Estimates, from a fitted model

Columns: ML-estimated elastic modulus E [GPa]; ML-estimated polycrystalline bulk modulus [GPa]; ML-estimated thermal conductivity k [W m⁻¹ K⁻¹]; ML-estimated characteristic Debye temperature [kelvin]
Mn₀.₇Ni₀.₃Ge₀.₆ = 154 108 9.3 377
La₀.₈Pr₀.₂Ho₂NbO₇ = 190 136 0.87 429
Ir11 Yb20 = 72 84 8.3 164
Ge1 La6 Te10 = 68 52 0.68 208
Ho2 La1 Nb1 Se7 = 85 67 0.65 236
Ca1 Ni3 O12 Ti4 = 265 206 2.90 658
Ba3 N2 = 35.7 36.7 1.12 164
As1 Co1 Hf1 = 238 176 6.3 374
Tb2 Ti1 = 59 49.5 6.8 200
Ge1 Li1 Y1 = 115 64 3.05 393
Ti₀.₄₄Ta₀.₃₈₄Nb₀.₀₉₆V₀.₀₈C = 507 281 19.6 693
C₀.₉₆Sb₀.₀₄ (space group #194) = 200 94 78 696
Br2 O6 Zn1 (space group #4) = 36.4 19.5 1.61 245
As1 Au1 Ba1 La1 = 59 52 2.06 185
Tb₃.₀₉CoMg₁.₉₁ = 58 51 2.01 218
Ga0.05Al0.95Sb = 75 57 22.9 294
C1 Cu3 = 138 139 30.2 351
Gd2 N5 Sb3 = 120 92 3.89 314
Ti₀.₇₅Hf₀.₂₅N = 443 290 44.8 677
C3 Fe3 Tm1 = 212 181 8.3 444
Li6 N3 O7 V4 = 120 72 3.41 530
Fe₃.₇Ge₀.₃N₀.₈₆ = 168 161 7.7 361
Mo1 Si4 Ti2 = 305 167 18.0 630
Bi2 P3 = 60 44.5 3.33 206
Zr₀.₇Y₀.₃O₁.₉₂₆ = 221 162 3.02 547
Nb₂AsS₀.₄Si₀.₆ (space group #194) = 232 165 10.3 394
Ti0.98Ga0.02 = 121 105 18.9 409
Gd1 N2 = 203 151 8.1 408
Ba2 Mn1 Ti3 = 36.5 32.0 1.99 178
O9 Sn4 Sr1 = 176 166 3.52 433
Ti6AlSiN4 = 312 207 7.3 721
Nb₀.₉S₀.₁Pd₈ = 179 198 30.1 294